Rough figures, taken from calculations and perturbed at random.

For the metastable charge-state transition level (+/0) referenced to the VBM of the H_i–O_i pair in hexagonal lanthanum sesquioxide (P-3m1, no. 164), approximate DFT-HSE06 yields 2.6 eV.
For Cl_C in 4H-carborundum, we find the approximate DFT-r2SCAN charge-state transition level (3+/2+) referenced to the VBM to be 1.21 eV.
For Mn solute in Ta at 400 K, approximate DFT-r2SCAN gives the free energy of grain boundary segregation as about -0.80 eV.
For Pd hopping between interstitial positions in ordered ferroelectric hafnium zirconate (Pc, no. 7, q=+2), the [1 0 0] migration barrier at the approximate DFT-HSE06 level of theory is 2.24 eV.
Here the conduction-band edge of CaIr2P2 above that of SnO2 for P3221 CaIr2P2(10-10) on P42/mnm SnO2(110) is given by approximate r²SCAN+rVV10 with HSE06 band edges as about 0.08 eV.
If approximate DFT-r2SCAN is used for the Ga_Al–Ga_Al pair in theta-aluminum(III) oxide, the resulting binding energy of the complex (energy cost of separating the pair) for Ga_Al[0] + Ga_Al[0] ⇌ (Ga_Al-Ga_Al)[0] is 0.07 eV.
